BaYAgS3 in Cmcm, vacancy-mediated silver self-diffusion, ion charge: 1, path: the easiest | ML-HSE06 on a learned potential's paths | migration barrier 1.56 eV